Calculated results with some random noise added

* monoclinic HfO₂ (space group #14), Ti-on-Hf substitution neighboring a Sn-on-Hf substitution (TiHf–SnHf): approximate hybrid DFT (HSE06) association energy for neutral defects (positive if bound) -0.36 eV